Si-La-Al-O-N glass (cation ratio Si:La:Al = 81:17:2, N/(N+O) = 0.19) by ML-r2SCAN+rVV10 (remark: a learned potential made the glass) => tensile modulus 91 GPa
GaSb/Hg0.3125Zn0.6875Se0.1875Te0.8125 on InP(110) by ML-HSE06 + SOC (remark: this method failed a lab check) => conduction-band edge of the second layer above that of the first layer -0.10 eV
NaGaTe2 [I4/mcm, No. 140] by ML-r2SCAN+rVV10, quasi-harmonic to first order => r²SCAN orientation-averaged coefficient of linear thermal expansion at 300 K 29.2 ppm/K
Mg6Sn2Si [P1] by ML-DFT (r2SCAN) => electron band mass 0.30 m₀
ErAs–4H-SiC (000-1) interface by ML-DFT (r2SCAN) => specific interfacial energy 2.30 J/m2
Ti4ZnAl4 [I4/mmm, No. 139] by ML-DFT (r2SCAN) => estimated band-gap energy 0.00 eV
bilayer AgAsH2O2 by ML-r2SCAN+rVV10 (remark: this method failed a lab check) => work of separation W_sep 0.292 J/m2
Ac3TaO7 [C2221], at 300 K by ML-DFT (r2SCAN) => isotope-pure lattice thermal conductivity (LTC) 2.22 W/m·K
Co2FeGa (100) on Li2Se (111) by ML-r2SCAN+rVV10 with HSE06 band edges (remark: this method failed a lab check) => electron injection barrier 0.89 eV
amorphous SiO2/HfO2 stack with an oxide layer whose cations are 75% gadolinium and 25% lanthanum by ML-DFT (r2SCAN) (remark: a learned potential made the glass; this method failed a lab check; the HfO2 is largely crystalline) => ΔVt -0.506 V
C3H2N2O3 [P2_1/c, No. 14] by ML-r2SCAN+rVV10 => G-modulus 8.1 GPa
Sn–Ge–Se glass (47 at.% Sn, 23 at.% Ge and 30 at.% Se) by ML-r2SCAN+rVV10 (remark: a learned potential made the glass) => tensile modulus 40.0 GPa
amorphous Ti49Si33Hf18 oxide by ML-r2SCAN with HSE06's shift (remark: a learned potential made the glass; this method failed a lab check) => estimated Tauc bandgap Eg 4.34 eV
Si-Ti-O-N glass (cation ratio Si:Ti = 63:37, N/(N+O) = 0.44) by ML-r2SCAN+rVV10 (remark: a learned potential made the glass) => density (d) 3.18 g/cm^3
amorphous SiO2/HfO2 stack with an oxide layer whose cations are 75% zirconium and 25% mercury by ML-DFT (r2SCAN) (remark: a learned potential made the glass; this method failed a lab check; the HfO2 is largely crystalline) => ΔVt -0.457 V
ML Sb2Te3 contacted by Pb (100) by ML-r2SCAN+rVV10 => unrelaxed W_sep 0.40 J/m2
Sc2Si [I4/mcm, No. 140] by ML-DFT (PBEsol) => resistivity ρ at 300 K 47 μΩ-cm
PtSb (10-10) on a Ru2B3 (10-10) substrate by ML-r2SCAN+rVV10 (remark: this method failed a lab check) => W_sep 2.21 J/m2
TaN-terminated Ta2N (11−21)–Os (0001) interface by ML-r2SCAN+rVV10 (remark: this method failed a lab check) => W_sep 5.16 J/m2
NbSiOx glass (Nb:Si = 52:48) by ML-r2SCAN+rVV10 (remark: a learned potential made the glass) => formation energy per atom (E_form) -2.89 eV per atom
amorphous W84La8Y8 oxynitride with 40% N by ML-r2SCAN+rVV10 (remark: a learned potential made the glass) => tensile modulus 88 GPa
Rb3Ac2AuS4 [P21/c] by ML-r2SCAN+rVV10 (remark: without LO-TO splitting) => ω_max(Γ) 245 1/cm
Na17Fe5O16 [Cm, No. 8] by ML-hybrid DFT (HSE06) => ion-clamped dielectric constant 2.87
In–As–Se glass (8 at.% In, 55 at.% As and 37 at.% Se) by ML-DFT (r2SCAN) (remark: a learned potential made the glass) => ε(0) 15.2
Si-Ti-Sc-O-N glass (cation ratio Si:Ti:Sc = 84:9:7, N/(N+O) = 0.35) by ML-DFT (r2SCAN) (remark: a learned potential made the glass) => estimated electronic band gap taking tail states into account 2.13 eV
Y2Ho3NbSi7O9 [Pnma, No. 62] by ML-DFT (r2SCAN) => electron band mass 0.85 m₀
amorphous Si71N18C11 at 2.502 g/cm³ by ML-r2SCAN+rVV10 (remark: a learned potential made the glass) => tensile modulus 154 GPa
HfNbPTiOx glass (Hf:Nb:P:Ti = 63:27:6:4) by ML-r2SCAN+rVV10 (remark: a learned potential made the glass) => tensile modulus 116 GPa
two-layer MnSi slab by ML-r2SCAN+rVV10 (remark: this method failed a lab check) => work of separation W_sep 0.424 J/m2
AlTaVO6 [P42nm] by ML-hybrid DFT (HSE06) => ion-clamped dielectric constant 5.11
junction between β-Al0.25In0.5Ga1.25O3 and β-Y2O3, strained to β-Ga2O3 (001) by an ML model of a dielectric-dependent hybrid + SOC (remark: this method failed a lab check) => conduction-band edge of the second layer above that of the first layer 2.13 eV
BaFe2AlN2 [P2_1/m, No. 11] by ML-DFT (r2SCAN) => plasma frequency ωp 1.32 eV